# Estimates from a network trained on simulations for materials that may not exist (not simulated directly)

triclinic Mg$_{7}$PtAl$_{16}$O$_{32}$ in P1, no. 1 was studied in ML-r²SCAN0, where its estimated energy gap equals 4.53 eV.

Within ML-r²SCAN+rVV10, quasi-harmonic to first order, monoclinic Nd$_{4}$GeTe$_{4}$ in C2/m, no. 12 is found to have a mean linear thermal expansion coefficient at 300 K from r2SCAN of 11.2 ppm/K.

ZnCd in Cmcm was studied in ML-DFT-PBEsol, where its bulk modulus B equals 66 GPa.

Ti$_{0.6}$Ca$_{0.4}$O$_{1.16}$N$_{0.29}$ on a 4H-SiC substrate was studied in ML-r²SCAN with hybrid band edges (remark: a learned potential made the glass; this method failed a lab check), where its CBO (Ti$_{0.6}$Ca$_{0.4}$O$_{1.16}$N$_{0.29}$ − 4H-SiC) equals -0.43 eV.

Within ML-DFT-r2SCAN, rhombohedral Hf$_{2}$Nb$_{3}$Mn in R$\bar{3}$m, no. 166 is found to have a bulk modulus B of 135 GPa.

melt-quenched amorphous silicon-tellurium-selenium (3 at.% Si, 64 at.% Te and 33 at.% Se) was studied in ML-r²SCAN+D3 (remark: a learned potential made the glass), where its formation energy per atom equals 0.07 eV atom⁻¹.

orthorhombic strontium orthosilicate in Pbca, no. 61 was studied in ML-DFT-r2SCAN, where its static relative permittivity equals 12.0.

monoclinic CeCuTeS in P2$_{1}$/c, no. 14 was studied in ML-r²SCAN0, where its enthalpy of formation equals -1.52 eV atom⁻¹.

The (001) surface of Hf8C in P2/m was studied in ML-DFT-r2SCAN, where its surface energy σ equals 1.97 J/m2.

Within ML-DFT-r2SCAN, tetragonal potassium hexafluorohafnate in P4$_{2}$/mnm, no. 136 is found to have a CBM effective mass of 0.62 m_0.

tetragonal La$_{2}$RhAuC in P4/mmm, no. 123 was studied in ML-DFT-r2SCAN, where its estimated energy gap equals 0.00 eV.

rhombohedral Ba$_{2}$Pt$_{6}$ZnCu in R$\bar{3}$m, no. 166 was studied in ML-DFT-r2SCAN, where its ω$_{p}$ equals 2.49 eV.

Within ML-r²SCAN+rVV10, orthorhombic Rb$_{10}$Hf$_{2}$Ti$_{3}$Te$_{10}$ in Fdd2, no. 43 is found to have a CBM effective mass of 3.5 m_0.

Ruddlesden–Popper Sr$_{4}$Ti$_{3}$O$_{10}$ was studied in ML-r²SCAN+rVV10, where its shear modulus of elasticity equals 101 GPa.

Within ML-r²SCAN+rVV10, a titanium silicon carbide (10$\bar{1}$2) (P6$_{3}$/mmc)/LiAlSi(110) (F$\bar{4}$3m) junction (remark: this method failed a lab check) is found to have a W$_{sep}$ of 2.03 J/m2.

An isolated Au impurity in hexagonal ruthenium in P6$_{3}$/mmc, no. 194 was studied in ML-DFT-r2SCAN, where its solution energy relative to the elemental solute equals 1.45 eV.

Within ML-DFT-HSE06, an oxygen monovacancy (V$_{\mathrm{O}}$) in trigonal yttria in P$\bar{3}$m1, no. 164 (remark: further charges may be stable) is found to have a donor level (+/0) above E$_{v}$ of 4.33 eV.

Within ML-DFT-r2SCAN, AuNb on amorphous ZrO2 (remark: a learned potential made the glass) is found to have a work of adhesion W$_{ad}$ for rigid separation of 1.60 J/m2.

Bi7As9O23 in P1 was studied in ML-DFT-r2SCAN, where its electronic dielectric constant equals 4.90.

monoclinic Ta$_{2}$TiSe$_{4}$ in C2/m, no. 12 was studied in ML-DFT-r2SCAN, where its estimated energy gap equals 0.00 eV.

tetragonal CuGa$_{2}$VN$_{4}$ in I$\bar{4}$2m, no. 121 was studied in ML-DFT-r2SCAN, where its bulk modulus B equals 195 GPa.

Within ML-DFT-r2SCAN, trigonal Fr$_{3}$LaSb$_{2}$O$_{6}$ in P$\bar{3}$m1, no. 164 is found to have a high-frequency dielectric constant ε$_{∞}$ (r2SCAN) of 3.62.

cubic V$_{5}$Ge$_{4}$ in P4$_{1}$32, no. 213 was studied in ML-DFT-r2SCAN, where its resistivity ρ at 300 K equals 147 uOhm cm.

triclinic Ca$_{3}$SiO$_{4}$Cl$_{2}$ in P$\bar{1}$, no. 2 was studied in ML-DFT-r2SCAN (remark: without LO-TO splitting), where its highest Γ-point phonon frequency equals 973 cm⁻¹.

Within ML-DFT-HSE06, tetragonal YGaN$_{2}$ (001) in I$\bar{4}$2d, no. 122 (from the bulk band edges) is found to have an ionization potential of 4.53 eV.

Within ML-r²SCAN with HSE06 band edges, W on Y's site in Y2SiO5 in P21/c (in the growth that favours it most) (remark: further charges may be stable) is found to have an E$_{form}$ (E$_{F}$ at midgap) of 1.36 eV.

palladium(100)/single-layer h-BN was studied in ML-r²SCAN+rVV10, where its work of adhesion W$_{adh}$ for rigid separation equals 0.62 J/m2.

Within ML-r²SCAN+rVV10, amorphous Si60W34B6 oxynitride with 34% N (remark: a learned potential made the glass) is found to have a density of 4.61 g/cc.

triclinic C$_{6}$H$_{5}$IN$_{2}$O$_{2}$ (001) in P$\bar{1}$, no. 2 was studied in ML-DFT-r2SCAN, where its ionization potential equals 5.63 eV.

the In$_{0.1875}$Ga$_{0.8125}$Sb–In$_{0.375}$Ga$_{0.625}$As$_{0.5625}$Sb$_{0.4375}$ heterointerface, pseudomorphic on In$_{0.375}$Al$_{0.625}$As(001) was studied in ML-HSE06 + SOC (remark: this method failed a lab check), where its VBO (In$_{0.1875}$Ga$_{0.8125}$Sb − In$_{0.375}$Ga$_{0.625}$As$_{0.5625}$Sb$_{0.4375}$) equals 0.46 eV.

Within ML-r²SCAN+U, triclinic SrHg$_{7}$Mn$_{6}$Al$_{2}$O$_{20}$ in P1, no. 1 is found to have an enthalpy of formation of -1.67 eV atom⁻¹.

Within ML-r²SCAN+rVV10, melt-quenched amorphous Al-doped TiO$_{2}$ (20 cation % Al) (remark: a learned potential made the glass) is found to have a density of 3.80 g/cc.